Machine-learning estimates, not calculations

1. cubic carborundum (#216), migration of the Nb_Si–V_Si pair, 3C, net charge 0: ML-estimated r²SCAN migration barrier 4.94 eV
2. baddeleyite-type hafnium(IV) oxide, Br–Al complex (Br_O–Al_Hf): estimated HSE binding energy for (Al_Hf-Br_O)⁻² from Al_Hf⁻¹ + Br_O⁻¹ (energy cost of separating the pair) 1.1 eV